compound; space group; case; method; remark; result
trigonal Sn2Ni2Ca3P4; P-3m1, trigonal; -; ML-r²SCAN+rVV10; -; Poisson's coefficient ν 0.269
trigonal Tl7Zn4Ag; P-3m1, trigonal; -; ML-r²SCAN; -; reflectivity for light of wavelength 450 nm 78.5 %
cubic La2O3(110) grown on rhombohedral RbLaS2(10-14), fit 2; -; -; ML-r²SCAN+rVV10; -; interfacial dipole -1.25 eV
B0.172C0.656N0.172:H glass (7 at.% H, ρ = 2.238 g/cm³); -; -; ML-r²SCAN+rVV10; "a learned potential made the glass; the potential biases the coordination"; mean coordination 3.0
monoclinic lutetium orthotantalate (LuTaO4); P2/c, monoclinic; Tc atom occupying a Ta lattice site, at the chemical potential limit most favorable to the defect; ML-r²SCAN with HSE06 band edges; further charges may be stable; E_form at the VBM (q = 0) 0.60 eV
monoclinic UK4O5; P2_1/c, monoclinic; -; ML-r²SCAN shifted to the HSE06 gap; -; direct absorption onset at α = 10 μm⁻¹ 4.92 eV
orthorhombic Y3ScGe2Pt12; Pmm2, orthorhombic; -; ML-r²SCAN; -; daylight transmission at 10 nm thickness 19.5 %
tetragonal Mg2Be3Si10SnAs10; P-42c, tetragonal; Sn vacancy, at the chemical potential limit most favorable to the defect; ML-r²SCAN with HSE06 band edges; further charges may be stable; E_form at the VBM (q = -1) 2.51 eV
monoclinic NaFeTe2O8; C2/m, monoclinic; -; ML-r²SCAN+U; -; maximum spin moment within an atomic sphere 4.02 μB
cubic GaCo4AgS8; F-43m, cubic; -; ML-r²SCAN; -; electron-polaron binding energy E_b 1 meV
trigonal Mg2La2RbKI12; P-31c, trigonal; -; ML-r²SCAN+rVV10; -; hole density-of-states effective mass 7.1 m0
Sc12CoCuS8; Cmmm; -; ML-r²SCAN; -; total magnetic moment per atom 0.001 Bohr magnetons per atom
orthorhombic Al2Ca2LiGe2; Immm, orthorhombic; -; ML-r²SCAN; -; B/G 1.33
trigonal V2RhBaF8; P-3, trigonal; -; ML-r²SCAN shifted to the HSE06 gap; -; direct absorption onset at α = 1 μm⁻¹ 1.65 eV
Ba4MgAu3; Cmmm; -; ML-r²SCAN; -; average speed of sound 1.41 km/s
tetragonal Mo2Co9Ga6Y; P4/mmm, tetragonal; -; ML-r²SCAN; -; C_abs/V of a small sphere in water (700–1350 nm) 4.50 μm²/μm³
C4H12Si; Pnma; -; ML-r²SCAN+rVV10 shifted to the HSE06 gap; -; estimated E_onset − E_g 0.174 eV
TcFe2Co; Cmcm; -; ML-r²SCAN; -; ⟨ε_2^inter⟩ (800–2500 nm) 55.0
orthorhombic Sc7Li3Se6S6; Pmma, orthorhombic; -; ML-r²SCAN; -; hole density-of-states effective mass 1.08 m0
cubic AlY3; Pm-3m, cubic; -; ML-r²SCAN; -; Im ε_inter at ħω = 2 eV 15.8
Ba2LaSi3Se6; P-6m2; neutral La vacancy, La-rich; ML-r²SCAN; -; unrelaxed E_form 5.3 eV
rhombohedral Bi2Te3(0001) grown on tetragonal BaTiO3(110); -; -; ML-r²SCAN+rVV10; -; minimum interfacial distance 3.03 angstrom
Ba2LuAs3Cl6; Pmc21; -; ML-r²SCAN shifted to the HSE06 gap; -; direct absorption onset at α = 1 μm⁻¹ 1.60 eV
tetragonal BiNi2ScSb; P4/nmm, tetragonal; -; ML-r²SCAN; -; T_Debye 236 K